Crystal & Functional & Remark & Ideal work of separation with unrelaxed surfaces [J m-2] \\
\hline
MoTa/a-SiO2 interface & ML-DFT-r2SCAN & a learned potential made the glass & 2.15 \\
crystalline Hf3CoN4 on amorphous HfO2 with 7 O/nm² between them & ML-DFT-r2SCAN & a learned potential made the glass & 4.90 \\